Machine-learning estimates, not calculations

Within ML-estimated r2SCAN+rVV10, Ir3Si(110)/SnS2(0001) (remark: this method failed a lab check: work of separation) is found to have a work of separation of 1.9 J/m².
Rh2P(110)/RuGe(110) was studied in ML-estimated r2SCAN+rVV10 (remark: this method failed a lab check: work of separation), where its work of separation equals 2.8 J/m².
Ca(100)/RuAl2(001) was studied in ML-estimated r2SCAN+rVV10 (remark: this method failed a lab check: work of separation), where its work of separation equals 2 J/m².
Within ML-estimated r2SCAN+rVV10, Fm-3m Co2MnGa(110) on P3121 BaZnO2(01-12) (remark: this method failed a lab check: work of separation) is found to have a work of separation of 1.8 J/m².
Within ML-estimated r2SCAN+rVV10, hexagonal C(0001)/TiAl(101) is found to have a work of separation of 0.7 J/m².
Within ML-estimated r2SCAN+rVV10, Nb3Sn(100)/CdZnTe2(100) [zincblende (110)] (remark: this method failed a lab check: work of separation) is found to have a work of separation of 1.7 J/m².
Within ML-estimated r2SCAN+rVV10, InBi(001)/NiSb(10-10) is found to have a work of separation of 0.9 J/m².
Within ML-estimated r2SCAN+rVV10, ZrPtGe(001)/CuAu(110) is found to have a work of separation of 3.2 J/m².
Within ML-estimated r2SCAN+rVV10, Pbca HfO2(010) on Fm-3m Cs2PtCl6(100) is found to have a work of separation of 0.2 J/m².
Within ML-estimated r2SCAN+rVV10, Fm-3m Na2Te(110) on Fm-3m Cs2SnCl6(110) is found to have a work of separation of 0.2 J/m².
OsSb2(110)/ZnAl2O4(110) was studied in ML-estimated r2SCAN+rVV10, where its work of separation equals 0.9 J/m².
the Co(0001)/Ti5Si3(10−10) interface was studied in ML-estimated r2SCAN+rVV10 (remark: this method has passed no lab check, and failed one on pairs that react), where its work of separation equals 4.4 J/m².
BaSe(100)/trigonal La2O3(0001) was studied in ML-estimated r2SCAN+rVV10, where its work of separation equals 0.6 J/m².
TbAs(100)/Pd13Te3(100) was studied in ML-estimated r2SCAN+rVV10, where its work of separation equals 2.1 J/m².
Fe(110)/YCuS2(100) was studied in ML-estimated r2SCAN+rVV10 (remark: this method failed a lab check: work of separation), where its work of separation equals 1.7 J/m².
P4/mmm Sr2Nb5O9(001) on Ima2 Ba2In2O5(100) was studied in ML-estimated r2SCAN+rVV10 (remark: this method failed a lab check: work of separation), where its work of separation equals 2 J/m².